{"compound": "La4NiSi3", "space_group": "Pmm2, #25", "method": "ML-r²SCAN", "R at λ = 450 nm [%]": 47.2}
{"compound": "Mo2Cu2GeSiP2", "space_group": "P-4m2, #115", "method": "ML-r²SCAN", "R at λ = 450 nm [%]": 48.9}
{"compound": "Y3In", "space_group": "Pm-3m", "method": "ML-r²SCAN", "R at λ = 450 nm [%]": 38.4}
{"compound": "WN", "space_group": "P-6m2", "method": "ML-r²SCAN", "R at λ = 450 nm [%]": 42.8}
{"compound": "TlVTe2", "space_group": "P-4m2, #115", "method": "ML-r2SCAN+rVV10", "R at λ = 450 nm [%]": 37.9}
{"compound": "ScNiGaIn", "space_group": "F-43m, #216", "method": "ML-r²SCAN", "R at λ = 450 nm [%]": 47.9}
{"compound": "In6Rh5Zn", "space_group": "Immm, #71", "method": "ML-r²SCAN", "R at λ = 450 nm [%]": 41.7}
{"compound": "MgAu2Al", "space_group": "Fm-3m, #225", "method": "ML-r²SCAN", "R at λ = 450 nm [%]": 83.0}
{"compound": "BaZr13CuMo12", "space_group": "I212121, #24", "method": "ML-r²SCAN", "R at λ = 450 nm [%]": 54.4}
{"compound": "Zr2Ni4Au3", "space_group": "Ama2, #40", "method": "ML-r²SCAN", "R at λ = 450 nm [%]": 54.2}
{"compound": "ZnCo2Ga2Ti", "space_group": "Cmcm, #63", "method": "ML-r²SCAN", "R at λ = 450 nm [%]": 50.7}
{"compound": "Mg2ReAu9", "space_group": "P21/c, #14", "method": "ML-r²SCAN", "R at λ = 450 nm [%]": 57.5}
{"compound": "MgRhRuGa", "space_group": "P-62m, #189", "method": "ML-r²SCAN", "R at λ = 450 nm [%]": 49.2}
{"compound": "Ba2Ni4Zn3Al", "space_group": "P63/mmc", "method": "ML-r²SCAN", "R at λ = 450 nm [%]": 51.8}
{"compound": "Zr4Au3Sn", "space_group": "R-3m, #166", "method": "ML-r²SCAN", "R at λ = 450 nm [%]": 43.7}
{"compound": "LaCu6As3Se9", "space_group": "P-43m, #215", "method": "ML-r²SCAN", "R at λ = 450 nm [%]": 34.9}
{"compound": "CaPd6H5", "space_group": "Immm, #71", "method": "ML-r²SCAN", "R at λ = 450 nm [%]": 42.3}
{"compound": "GaFe2Pd", "space_group": "P4/mmm, #123", "method": "ML-r²SCAN", "R at λ = 450 nm [%]": 52.1}
{"compound": "La3Zn3Ge", "space_group": "P312, #149", "method": "ML-r²SCAN", "R at λ = 450 nm [%]": 52.8}
{"compound": "Au3TiGaGe", "space_group": "C2/m, #12", "method": "ML-r²SCAN", "R at λ = 450 nm [%]": 58.2}
{"compound": "La2Ga2Si", "space_group": "Cmcm, #63", "method": "ML-r²SCAN", "R at λ = 450 nm [%]": 45.8}
{"compound": "Rh2NbGa", "space_group": "P4/mmm", "method": "ML-r²SCAN", "R at λ = 450 nm [%]": 53.8}
{"compound": "Ba3Ta2Ga4", "space_group": "C2/m", "method": "ML-r²SCAN", "R at λ = 450 nm [%]": 46.4}
{"compound": "Mg3Si2", "space_group": "P43212, #96", "method": "ML-r²SCAN", "R at λ = 450 nm [%]": 67.1}